Estimated by a model fitted to DFT

The nearest-neighbour pair of a single Ag atom replacing Ga and Te occupying one Sb site in zinc-blende GaSb was studied in ML-HSE06 (remark: shallow levels aren't counted), where its transition level below conduction band (0/-1) equals 0.65 eV. Within ML-HSE06, substitutional carbon on the oxygen sublattice paired with calcium replacing a silicon atom in alpha-quartz SiO2 (remark: shallow levels aren't counted) is found to have a ε(0/-1) measured down from the conduction band edge of 3.18 eV. The Li_i-N_i pair in wurtzite GaN was studied in ML-estimated HSE06 (remark: shallow levels aren't counted), where its +1/0 thermodynamic level below the CBM equals 1.48 eV. Within ML-predicted HSE06, Cu on Ga's site next to Sc on Ga's site in zinc-blende GaAs (remark: shallow levels aren't counted) is found to have a -1/-2 transition level relative to the CBM (downward) of 0.84 eV. Within estimated HSE06, a Se_P substitution next to a Cl atom at an interstitial site in zinc-blende InP (remark: shallow levels aren't counted) is found to have a CBM-referenced depth of ε(+2/0) of 0.88 eV. The Bi_C-Ge_C complex in cubic diamond (C) was studied in ML-predicted HSE06 (remark: shallow levels aren't counted), where its depth of the 0/-1 level below the CBM equals 1.72 eV. Within ML-estimated HSE06, a vacant As site with the Sn_Ga substitutional defect as its nearest neighbour in CuAu-type InGaAs2 (an ordered alloy) (remark: shallow levels aren't counted) is found to have an energy of the +2/0 transition below the conduction band bottom of 0.12 eV. The Ti-on-Si substitution next to the V_Si defect in orthorhombic Si2N2O was studied in estimated HSE06 (remark: shallow levels aren't counted), where its -1/-2 level below the conduction band minimum equals 3.96 eV. Be at a Mo site next to Be replacing a Mo atom in 2H-MoS2 in P63/mmc was studied in ML-HSE06 (remark: shallow levels aren't counted), where its transition level below conduction band (-2/-3) equals 0.41 eV. Within surrogate HSE06, a complex of platinum at a germanium site and a Cu_i interstitial in zinc-blende SiGe (an ordered alloy) (remark: shallow levels aren't counted) is found to have a ε(+1/0) measured down from the conduction band edge of 0.75 eV. Within ML-estimated HSE06, In on Ge's site next to interstitial N in quartz-type GeO2 (remark: shallow levels aren't counted) is found to have an energy of the -1/-2 transition below the conduction band bottom of 0.94 eV.